Machine-learning estimates, not calculations

- P63mc MoN(11-20) on Im-3m Fe(110): estimated r2SCAN+rVV10 work of separation per unit area 3.83 J/m^2
- InBi(001)/Pt₂Ge₃(201): estimated r2SCAN+rVV10 work of separation per unit area 0.9 J/m^2
- MoB(001)/Si(100): estimated r2SCAN+rVV10 (remark: this method failed a lab check: work of separation) work of separation per unit area 2.73 J/m^2
- Fdd2 Sr3P4(110) on P4mm PbTiO3(100): estimated r2SCAN+rVV10 work of separation per unit area 1.23 J/m^2
- SbI₃(0001)/GeS(100): estimated r2SCAN+rVV10 work of separation per unit area 0.29 J/m^2
- RbCl(100)/MgCN₂(01-12): estimated r2SCAN+rVV10 work of separation per unit area 0.29 J/m^2
- Pm-3m SrHg(110) on Cmcm La3TaO7(001): estimated r2SCAN+rVV10 (remark: this method failed a lab check: work of separation) work of separation per unit area 1.42 J/m^2
- NdZn(100)/Ni₃Ge(100): estimated r2SCAN+rVV10 work of separation per unit area 4.03 J/m^2
- Fd-3m TiW(100) [bcc (100)] on P21/m HfTe3(001): estimated r2SCAN+rVV10 work of separation per unit area 2.15 J/m^2
- Ni₃Si(110)/GaF₃(01-12): estimated r2SCAN+rVV10 (remark: this method failed a lab check: work of separation) work of separation per unit area 1.01 J/m^2
- In(101)/RbIO₃(11-20): estimated r2SCAN+rVV10 (remark: this method failed a lab check: work of separation) work of separation per unit area 0.55 J/m^2
- TiAl(001)/Ba₂CaWO₆(110): estimated r2SCAN+rVV10 (remark: this method failed a lab check: work of separation) work of separation per unit area 2.63 J/m^2
- Tl(10-10)/SiS₂(110): estimated r2SCAN+rVV10 (remark: this method failed a lab check: work of separation) work of separation per unit area 0.26 J/m^2
- R-3 CaSnO3(01-12) on Pm-3m KZnF3(110): estimated r2SCAN+rVV10 work of separation per unit area 1.11 J/m^2
- Be(0001) on top of SnO₂(101) (rutile structure): estimated r2SCAN+rVV10 (remark: this method failed a lab check: a work of adhesion's change between two substrates) interface separation energy 2.84 J/m^2
- ZrAl₃(001)/YAg(110): estimated r2SCAN+rVV10 work of separation per unit area 2.46 J/m^2
- In(001)/Sb₂Te(0001): estimated r2SCAN+rVV10 work of separation per unit area 0.5 J/m^2
- I4/mmm Bi2O2Te(112) on I41/a BaMoO4(101): estimated r2SCAN+rVV10 work of separation per unit area 0.66 J/m^2
- AlB₂(0001)/Rb₂S₃(010): estimated r2SCAN+rVV10 (remark: this method failed a lab check: work of separation) work of separation per unit area 1.65 J/m^2
- P4/mmm FePt(001) on P63/mmc Ti(10-11): estimated r2SCAN+rVV10 work of separation per unit area 6.22 J/m^2
- Ti₂AlC(0001)/cubic CuI(111)B: estimated r2SCAN+rVV10 (remark: this method failed a lab check: work of separation) work of separation per unit area 2.44 J/m^2
- TiO(201)/In(101): estimated r2SCAN+rVV10 work of separation per unit area 1.67 J/m^2
- BeF₂(10-11)/K₂Pt(110): estimated r2SCAN+rVV10 work of separation per unit area 0.85 J/m^2
- Zr(0001) on top of LaAlO₃(10−10) (rhombohedral perovskite structure): estimated r2SCAN+rVV10 (remark: this method failed a lab check: a work of adhesion's change between two substrates) interface separation energy 2.47 J/m^2